Formula & Symmetry & Theory & Result \\
\hline
cubic cadmium telluride (110) on top of trigonal Mg$_{3}$Nb$_{6}$O$_{11}$(11$\bar{2}$0) & - & ML-r²SCAN+rVV10 with HSE06 band edges & VBM of CdTe relative to Mg$_{3}$Nb$_{6}$O$_{11}$ -0.75 eV \\
SrYZnHgS$_{4}$ & P$\bar{1}$ & ML-r²SCAN & hole effective mass m$_{h}$* 1.38 m0 \\